ML estimates

Calculations on the Co–W antisite pair in Ca₂CoWO₆ (P1̄, #2) (charge: 0) with ML-r2SCAN+U yield a formation energy of a pair of neighbouring anti-site defects of 2.78 eV. Calculations on the Ti₇VMo₁₁W₈C₁₄(110) surface (Cmcm, #63) with ML-r2SCAN meta-GGA yield a surface energy of 3.05 J/m^2. Calculations on In₁₉.₉Sn₆.₄Ge₆W₃.₂O₆₄.₄ glass with ML-r2SCAN+rVV10 (remark: a learned potential made the glass) yield a dens. of 6.46 g cm⁻³. Calculations on triclinic HfZrO₄(101) [baddeleyite (-101)] with a cubic NaBr(100) overlayer with ML-r2SCAN+rVV10 with HSE06 band edges yield a valence band offset (film relative to the substrate) of 0.12 eV. With ML-r2SCAN+rVV10, we obtain for Hf₁₈.₄Ti₁₄.₁Lu₁O₆₆.₅ glass (remark: a learned potential made the glass) a Young's modulus (Y) of 137 GPa. Calculations on the Sc₃Si₅/AlP(001) interface with ML-r2SCAN meta-GGA yield an interfacial energy γ of 0.38 J/m^2. With an ML model of a learned potential, we obtain for amorphous Si83Al17 oxynitride with 29% N a dens. of 2.58 g cm⁻³. Calculations on PuPa₂CdSiO₁₀ (I4̄m2, #119) with ML-r2SCAN meta-GGA yield an effective mass of holes of 4.8 mₑ.